* I6Sn2Sr (C2/m): ML-r²SCAN+rVV10 electron effective mass along the c axis 1.22 mₑ
* Be2HgZn2Se5 (Imm2), (010) surface, from the bulk band edges: ML-HSE06 EA 3.86 eV
* hexagonal BeO(11-20) with a face-centered cubic Au(111) overlayer: ML-r²SCAN+rVV10 shortest distance across the interface 2.70 angstrom
* CoLa3P2Si2 (P4/mbm): ML-r²SCAN magnetic polarization J 0.028 T
* MgMn8Ga8Cu6Pt (Immm): ML-r²SCAN Fermi-level spin polarization -12 %
* AlMnS7Y3 (P2/m): ML-r²SCAN crystal density 3.75 g/cm3
* CsDyBeTe3 (Cmcm): ML-r²SCAN+rVV10 and r²SCAN electron–LO-phonon coupling constant α_e 1.60
* Be3SSe2 (Cc), 300 K: ML-r²SCAN median phonon mean free path for heat conduction 275 nm
* LiO5TiU (C2/c): ML-r²SCAN+U shifted to the HSE06 gap Abbe number 29.7
* CuGaSc4Zn2 (R-3m): ML-r²SCAN dip reflectivity R_dip 42.5 %
* FeNiPtRh (I-4m2): ML-r²SCAN Debye velocity 3.00 km/s
* TlBi3Si6O18 (P3): ML-r²SCAN shifted to the HSE06 gap estimated optical absorption onset relative to E_g 0.326 eV
* rhombohedral NaScO2(10-14) with a cubic BaO(100) overlayer: ML-r²SCAN+rVV10 interface dipole potential -1.28 eV
* Ca4RuSn (C2/c): ML-r²SCAN hyperbolic spectral bandwidth Δ(ħω) 0.000 eV
* HgNi12P3Zn3 (P-31m): ML-r²SCAN+rVV10 V/N 11.8 Å³/atom
* Ca2EuS3 (P-3m1): ML-r²SCAN+rVV10 magnetic polarization J 0.559 T